Machine-learning estimates (not simulated directly).

[ML-r2SCAN+rVV10] ZnSiSb2 (I-42d), (102) surface: surface energy γ = 0.8 J/m2
[ML-RPBE] PdPtSe2 (210) (No. 131): adsorption energy of atomic hydrogen at the GGA-RPBE level = -0.1 eV
[ML-r2SCAN+rVV10] melt-quenched amorphous Sn-La-O (cation ratio Sn:La = 63:37) (remark: a learned potential made the glass): Young's modulus (Y) = 101 GPa
[ML-HSE06 hybrid DFT] Rb3BiF6 (No. 61): predicted band gap = 6.3 eV
[ML-r2SCAN with HSE06's shift] melt-quenched amorphous B-Ti-Zn-O (cation ratio B:Ti:Zn = 74:14:12) (remark: a learned potential made the glass; this method failed a lab check): predicted optical band gap Eg from the Tauc plot = 4.6 eV
[ML-r2SCAN meta-GGA] crystalline Nb3TaC4 gate on HfO2 (remark: a learned potential made the glass): unrelaxed work of adhesion = 1.7 J/m2
[ML-HSE06 + spin-orbit coupling] AlGaAs (Al fraction 0.5)/In0.375Al0.625As0.125Sb0.875 heterostructure, coherently strained to (001)-oriented In0.375Al0.625As (remark: this method failed a lab check): conduction band discontinuity ΔEc (positive if higher in In0.375Al0.625As0.125Sb0.875) = 0.1 eV
[ML-r2SCAN meta-GGA] HgAlSbTe (10-14) (No. 160): ionization potential (IP) = 5.1 eV
[ML-r2SCAN with HSE06's shift] melt-quenched amorphous Si-La-Ti-Al-O (cation ratio Si:La:Ti:Al = 43:39:15:3) (remark: a learned potential made the glass; this method failed a lab check): predicted optical band gap Eg from the Tauc plot = 4.6 eV
[ML-HSE06 hybrid DFT] Mn3C7O13Br (F-43c): optical dielectric constant = 2.6
[ML-HSE06 hybrid DFT] Ga2SbAs (No. 122), Ce on the Ga site (Ce(Ga)) (remark: further charges may be stable): (−/0) acceptor level above the valence band = 0.9 eV
[ML-HSE06 hybrid DFT] Ag6MoF12 (No. 148): predicted band gap = 0.9 eV
[ML-r2SCAN meta-GGA] gadolinium hydride oxide (GdHO) (No. 216), neutral O vacancy (V(O)), O-rich limit: ΔEf = 6.6 eV
[ML-r2SCAN meta-GGA] RhCu3Ga3 (No. 176): ΔEf = -0.2 eV atom⁻¹
[ML-r2SCAN+U] FePdPtTiO6 (No. 66): shear modulus = 66 GPa
[ML-RPBE] W3Au3Ir2 (10-10) (No. 155): adsorption energy of atomic hydrogen at the GGA-RPBE level = -0.5 eV
[ML-r2SCAN meta-GGA] bcc elemental tantalum, Se in dilute solid solution: solution energy E_sol (elemental solute reference) = 0.1 eV
[ML-r2SCAN+rVV10] Cs5RbBi2 (P-6m2): effective mass of a hole (m*h) = 2.1 m_0
[ML-r2SCAN meta-GGA] Sr7Hf8O24 (No. 164), neutral O vacancy (V(O)), O-rich limit: ΔEf = 1.8 eV
[ML-HSE06 hybrid DFT] Tm2ZnS4 (Pnma): optical dielectric constant = 5.2
[ML-r2SCAN+rVV10 with HSE06 band edges] ML WSi2N4 supported on Au (111) (remark: this method failed a lab check): n-type Schottky barrier = 1.6 eV
[ML-r2SCAN meta-GGA] gold (Au) (No. 225), Sn in dilute solid solution: solution energy E_sol (elemental solute reference) = 0.1 eV
[ML-r2SCAN meta-GGA] PbTi2MnO6 (Amm2): predicted band gap = 1.6 eV
[ML-DD-RSH-CAM] BaSi7N10 (Pc), K on Ba's site (remark: further charges may be stable): (−/0) acceptor level above the valence band = 1.4 eV
[ML-r2SCAN meta-GGA] La5Ni2In (No. 140): predicted band gap = 0.0 eV
[ML-r2SCAN meta-GGA] MnRuRhGa (F-43m), (311) surface: surface energy γ = 2.4 J/m2
[an ML model of a learned potential] melt-quenched amorphous Si20.2Mg16.3La6.4O38.2N18.8: ρ_mass = 3.6 g/cm3
[an ML model of a dielectric-dependent hybrid + spin-orbit coupling] PbSnO3/NaNbO3 heterostructure, coherently strained to (001)-oriented KTaO3 (remark: this method failed a lab check): valence band discontinuity ΔEv (positive if higher in PbSnO3) = 0.4 eV
[ML-r2SCAN+rVV10] Li(110) on SnO2(110) (rutile structure) (remark: this method failed a lab check): work of separation W_sep = 2.9 J/m2
[ML-r2SCAN meta-GGA] Ca2Te4ZnSn3 (No. 115): shear modulus = 13 GPa
[ML-r2SCAN+rVV10 with HSE06 band edges] GaAs (111)B [F-43m] with a Ca3SiO (110) [Pnma] overlayer, lattice match 4: valence band discontinuity ΔEv (positive if higher in Ca3SiO) = 0.5 eV
[ML-r2SCAN+rVV10 with HSE06 band edges] Au(001) on Ca-ended CaSnO3(010) (orthorhombic perovskite structure): n-type Schottky barrier = 1.5 eV